Compound, Symmetry, Method, Electron effective mass along c [m_0]
LiNbO3, "Cmcm, #63", ML-r2SCAN meta-GGA, 0.44
LiNpCl6, "P-31m, #162", ML-r2SCAN+rVV10, 6.9
Sr3Ta6Ti4O26, "P-62m, #189", ML-r2SCAN meta-GGA, 0.91
UHICl, P21, ML-r2SCAN+rVV10, 5.1